Surrogate-model predictions for known or invented materials (not calculations):

According to ML-r2SCAN, K3RbSb12O20 (P-1) has a largest phonon band gap of 42 cm⁻¹.
At the ML-r2SCAN+rVV10 level, BeIn₄CaSe₈ (No. 111) shows a largest phonon band gap of 136 cm⁻¹.
At the ML-r2SCAN level, MgIrTeO6 (P-31c) shows a largest phonon band gap of 57 cm⁻¹.
According to ML-r2SCAN, BiAl₈Na₃SbAs₇ (No. 216) has a largest phonon band gap of 43 cm⁻¹.
According to ML-r2SCAN, BiSn₄In₇ (No. 12) has a largest phonon band gap of 0 cm⁻¹.
At the ML-r2SCAN level, Sr3ScRhO6 (R-3c) shows a largest phonon band gap of 8 cm⁻¹.
According to ML-r2SCAN, Ga₂Al (No. 123) has a largest phonon band gap of 12 cm⁻¹.
According to ML-r2SCAN+rVV10, GeMoSe₄ (No. 164) has a largest phonon band gap of 11 cm⁻¹.
At the ML-r2SCAN+rVV10 level, Pb4MnSb6S14 (P21/c) shows a largest phonon band gap of 9 cm⁻¹.
According to ML-r2SCAN+U, BaV₂O₁₀As₂ (No. 43) has a largest phonon band gap of 111 cm⁻¹.
At the ML-r2SCAN+U level, Zr₄SrO₈ (No. 4) shows a largest phonon band gap of 13 cm⁻¹.
According to ML-r2SCAN+U, TaHfAlO₆ (No. 102) has a largest phonon band gap of 24 cm⁻¹.
At the ML-r2SCAN level, NdRbTe₂O₈ (No. 1) shows a largest phonon band gap of 63 cm⁻¹.
According to ML-r2SCAN+rVV10, Cs₈SiSb₄ (No. 227) has a largest phonon band gap of 127 cm⁻¹.
According to ML-r2SCAN+rVV10, KPtCl₄ (No. 33) has a largest phonon band gap of 72 cm⁻¹.
According to ML-r2SCAN, Bi₂YO₄Cl (No. 123) has a largest phonon band gap of 0 cm⁻¹.